1. BeN6O14 [Fdd2]: ML-r2SCAN+rVV10 hole effective mass 18.6 m₀
2. AgMgScCl6 [C2]: ML-r2SCAN+U+rVV10 hole effective mass 2.17 m₀
3. MgTa(PO4)2 [C2]: ML-DFT (r2SCAN) hole effective mass 15.9 m₀
4. SiAs4Se8 [P-1]: ML-r2SCAN+rVV10 hole effective mass 1.29 m₀
5. Rb3Sb2Br9 [P-3m1]: ML-r2SCAN+rVV10 hole effective mass 0.77 m₀
6. LaHBrCl [P-3m1]: ML-r2SCAN+rVV10 hole effective mass 2.69 m₀
7. PbMn2Cl6 [P-31m]: ML-r2SCAN+rVV10 hole effective mass 2.62 m₀
8. CsHPO3F [Cm]: ML-DFT (r2SCAN) hole effective mass 10.9 m₀
9. ZnAl4P4Se [R3m]: ML-DFT (r2SCAN) hole effective mass 0.76 m₀
10. As6TaO12 [P-1]: ML-hybrid DFT (HSE06) hole effective mass 3.4 m₀
11. RbLiHgS2 [I-4m2]: ML-r2SCAN+rVV10 hole effective mass 1.03 m₀
12. KAlBr4 [Pnma]: ML-r2SCAN+rVV10 hole effective mass 3.4 m₀
13. NaVP2S6 [Fdd2]: ML-r2SCAN+rVV10 hole effective mass 6.7 m₀
14. Na2Ir(OH)6 [P-1]: ML-r2SCAN+rVV10 hole effective mass 8.6 m₀
15. ordered RaSeS3 [P2_1/c]: ML-r2SCAN+rVV10 hole effective mass 1.48 m₀
16. CsRbPdCl4 [Pmmm]: ML-r2SCAN+rVV10 hole effective mass 6.7 m₀